Approximate values: calculated results with some random noise added.

If approximate DFT-r2SCAN is used for In in place of Ge or Si at the interface of Ge on Si0.25Ge0.75(001) (1.59×10¹⁴ per cm²) (remark: the alloy is an ordered stand-in), the resulting E(impurity at interface) − E(impurity in bulk Ge) is about 0.01 eV.
With the approximate DFT-HSE06 functional, the E<sub>seg</sub> (relative to bulk In<sub>0.5</sub>Ga<sub>0.5</sub>As) for Sb incorporated on the As sublattice at the In<sub>0.5</sub>Al<sub>0.5</sub>As-on-In<sub>0.5</sub>Ga<sub>0.5</sub>As(001) interface (incorporated dose: 1.44x10^14 at/cm2) works out to 0.01 eV.
In this work, the E<sub>seg</sub> (relative to bulk Si<sub>0.75</sub>Ge<sub>0.25</sub>) for In in place of Ge or Si at the interface of Si on Si0.75Ge0.25(001) (1.66×10¹⁴ per cm²) (remark: the alloy is an ordered stand-in) at the approximate DFT-r2SCAN level is about 0.01 eV.
If approximate DFT-HSE06 is used for the Ge/Si<sub>0.25</sub>Ge<sub>0.75</sub>(001) heterojunction with an interfacial Ge or Si atom replaced by In (incorporated dose: 1.59x10^14 at/cm2) (remark: the alloy is an ordered stand-in), the resulting E<sub>seg</sub> (relative to bulk Si<sub>0.25</sub>Ge<sub>0.75</sub>) is about -0.03 eV.
For germanium sitting on gallium or indium sites where the In<sub>0.5</sub>Ga<sub>0.5</sub>P layer meets the underlying GaAs(001) (incorporated dose: 1.56x10^14 at/cm2), we find the approximate DFT-HSE06 E<sub>seg</sub> (relative to bulk In<sub>0.5</sub>Ga<sub>0.5</sub>P) to be about -0.08 eV.
If you need the E<sub>seg</sub> (relative to bulk Si<sub>0.5</sub>Ge<sub>0.5</sub>) for H as an interstitial at the interface of Si0.5Ge0.5 on Si(110) (0.6×10¹⁴ per cm²) (remark: the alloy is an ordered stand-in), approximate DFT-r2SCAN gives 0.0 eV.
Our approximate DFT-r2SCAN estimate of the E<sub>seg</sub> (relative to bulk GaAs) for interstitial F at the Al<sub>0.5</sub>Ga<sub>0.5</sub>As/GaAs(001) interface (incorporated dose: 1.56x10^14 at/cm2) is about -0.86 eV.
Going by approximate DFT-HSE06, the E<sub>seg</sub> (relative to bulk Al<sub>0.25</sub>Ga<sub>0.75</sub>N) for germanium sitting on aluminum or gallium sites where the Al<sub>0.25</sub>Ga<sub>0.75</sub>N layer meets the underlying GaN(0001) (incorporated dose: 2.85x10^14 at/cm2) should be 0.0 eV.
The E<sub>seg</sub> (relative to bulk GaN) for Bi incorporated on the N sublattice at the In<sub>0.25</sub>Ga<sub>0.75</sub>N-on-GaN(0001) interface (incorporated dose: 2.85x10^14 at/cm2), according to approximate DFT-HSE06, is about -0.7 eV.
The approximate DFT-r2SCAN value of the E(impurity at interface) − E(impurity in bulk Ge) for Cl_i at the Ge/Si<sub>0.25</sub>Ge<sub>0.75</sub>(001) heterointerface (incorporated dose: 1.59x10^14 at/cm2) (remark: another sort of site lies lower; the alloy is an ordered stand-in) is -0.2 eV.
